Ir(111)/orthorhombic perovskite-structured NaTaO3(120) stack
functional: ML-r2SCAN+rVV10 with HSE06 band edges
φBn: 0.86 eV

RbCrSnTe3 (P2/c)
functional: ML-r2SCAN+rVV10
shear modulus μ: 16.3 GPa